Estimates, from a fitted model

ML-estimated bandgap [eV]:
RuI4 = 0.9
Mo1.6W0.4SeS3 = 1.8
MnNi2GeS4 = 1.3
MnZn2O3 = 3.0
KAl5S8 = 3.7
Ba3CuO4 = 1.8
Ni0.95Zn0.05O = 3.9
Lu6PtS2O17 = 3.3
SrV2Zn3H2O10 = 3.0
NdPrHfS5 = 1.5
Ba2GeTe6 = 0.69
TbPO3 = 5.5
VAgSe2 = 0.45
Cu1.6Ni0.4O = 2.3
Ca1.7YCu4Cd0.3O8 = 1.1
K3Ta2Cu0.97Ag0.03Se12 = 1.4
B3.2Sb0.8Te3 = 1.6
Cs2BaNb2Se11 = 1.5
Er8Sb2S15 = 2.0
K2MnH2Cl5O (Pnma) = 2.5
Sc2Fe0.96Co0.04Se4 = 1.2
La2Pt0.16Ti1.84O7 = 3.1
Al1.1Cu0.5Se2.5 = 1.4
K3CeBr6 = 3.2